At the ML-r2SCAN+rVV10 with HSE06 band edges level, Fm-3m Th(100) on Fdd2 Sr3P4(010) (remark: this method failed a lab check) shows an n-type Schottky barrier of 0.3 eV.

At the ML-r2SCAN+rVV10 with HSE06 band edges level, Pnnm Ti2Se(010) on P6222 CrSi2(10-10) (remark: this method failed a lab check) shows an n-type Schottky barrier of 1.1 eV.

According to ML-r2SCAN+rVV10 with HSE06 band edges, a film of hexagonal TaB2(10-11) on double perovskite Ca3WO6(001), lattice match 3 (remark: this method failed a lab check) has an n-type Schottky barrier of 0.9 eV.

At the ML-r2SCAN+rVV10 with HSE06 band edges level, a film of cubic YMg(100) on cubic ZnS(100) (remark: this method failed a lab check) shows an n-type Schottky barrier of 1.3 eV.

At the ML-r2SCAN+rVV10 with HSE06 band edges level, a film of D03 LaMg3(111) on hexagonal AlN(10-10) (remark: this method failed a lab check) shows an n-type Schottky barrier of 2.4 eV.

At the ML-r2SCAN+rVV10 with HSE06 band edges level, a film of cubic TiC(100) on cubic InAs(110) (remark: this method failed a lab check) shows an n-type Schottky barrier of -0.4 eV.

According to ML-r2SCAN+rVV10 with HSE06 band edges, a film of hexagonal NbB2(11-20) on orthorhombic Gd3GaO6(110) (remark: this method failed a lab check; 4f levels left out) has an n-type Schottky barrier of 1.9 eV.

At the ML-r2SCAN+rVV10 with HSE06 band edges level, a film of monoclinic MoTe2(001) on rhombohedral AgScO2(0001), lattice match 2 (remark: this method failed a lab check) shows an n-type Schottky barrier of 3.0 eV.

According to ML-r2SCAN+rVV10 with HSE06 band edges, a film of face-centered cubic Pd(111) on B1 NaH(100) (remark: this method failed a lab check) has an n-type Schottky barrier of 1.6 eV.

According to ML-r2SCAN+rVV10 with HSE06 band edges, P-3m1 HfTe2(0001) on Fd-3m C(111), fit 2 (remark: this method failed a lab check) has an n-type Schottky barrier of 3.6 eV.

According to ML-r2SCAN+rVV10 with HSE06 band edges, a film of cubic Ir(111) on As2S5(100) (P2_12_12_1) (remark: this method failed a lab check) has an n-type Schottky barrier of 1.4 eV.

According to ML-r2SCAN+rVV10 with HSE06 band edges, a film of cubic MgAu(100) on hexagonal GaS(0001) (remark: this method failed a lab check) has an n-type Schottky barrier of 0.4 eV.

According to ML-r2SCAN+rVV10 with HSE06 band edges, a film of hexagonal NbN(10-10) on cubic Li2Se(110) (remark: this method failed a lab check) has an n-type Schottky barrier of 2.7 eV.

At the ML-r2SCAN+rVV10 with HSE06 band edges level, a film of tetragonal HfSiS(001) on B1 MgO(100) (remark: this method failed a lab check) shows an n-type Schottky barrier of 5.0 eV.

At the ML-r2SCAN+rVV10 with HSE06 band edges level, P63/mmc Ti2AlN(0001) on I-43d Th3P4(100) (remark: this method failed a lab check) shows an n-type Schottky barrier of -0.2 eV.

At the ML-r2SCAN+rVV10 with HSE06 band edges level, a film of orthorhombic PtSi(011) on trigonal CaZn2As2(0001) (remark: this method failed a lab check) shows an n-type Schottky barrier of 0.9 eV.

According to ML-r2SCAN+rVV10 with HSE06 band edges, Fm-3m ZrN(100) on Fm-3m NaBr(100) (remark: this method failed a lab check) has an n-type Schottky barrier of 0.3 eV.

At the ML-r2SCAN+rVV10 with HSE06 band edges level, I41md NbP(103) on P63mc CdSe(10-10) (remark: this method failed a lab check) shows an n-type Schottky barrier of 0.2 eV.

According to ML-r2SCAN+rVV10 with HSE06 band edges, P4/mmm TiAlN2(001) [rock salt (100)] on R-3m RbLuO2(10-14) (remark: this method failed a lab check) has an n-type Schottky barrier of 0.4 eV.

According to ML-r2SCAN+rVV10 with HSE06 band edges, a film of cubic TiN(100) on rhombohedral RbNdO2(10-14) (remark: this method failed a lab check; 4f levels left out) has an n-type Schottky barrier of 0.9 eV.

At the ML-r2SCAN+rVV10 with HSE06 band edges level, Cmcm CrB(010) on C2/m Ga4GeO8(001) (remark: this method failed a lab check) shows an n-type Schottky barrier of 0.8 eV.

At the ML-r2SCAN+rVV10 with HSE06 band edges level, a film of face-centered cubic Pt(111) on cubic Co3O4(100) (remark: this method failed a lab check) shows an n-type Schottky barrier of 1.4 eV.

At the ML-r2SCAN+rVV10 with HSE06 band edges level, a film of orthorhombic Hf3AlN(021) on cubic SiGe(110) (remark: this method failed a lab check) shows an n-type Schottky barrier of 0.7 eV.

According to ML-r2SCAN+rVV10 with HSE06 band edges, a film of hexagonal Sr(10-11) on hexagonal BN(0001) (remark: this method failed a lab check) has an n-type Schottky barrier of 0.7 eV.